Machine-learning estimates, not calculations

surrogate r2SCAN+rVV10 predicts that Im-3m Mo(111)/R-3 ZnGeO3(0001) (remark: this method failed a lab check: work of separation) has a work of separation (WoS) of 2.02 J/m2.

surrogate r2SCAN+rVV10 gives P21212 Pd7Se4(100) on Fm-3m RbCl(100) (remark: this method failed a lab check: work of separation) a work of separation (WoS) of 0.5 J/m2.

surrogate r2SCAN+rVV10 predicts that Fm-3m LaTe(100)/Imm2 Cu2GeTe3(010) has a work of separation (WoS) of 1.02 J/m2.

surrogate r2SCAN+rVV10 predicts that Cmmm Ta5B6(010)/P63/mmc WB2(0001) has a work of separation (WoS) of 6.53 J/m2.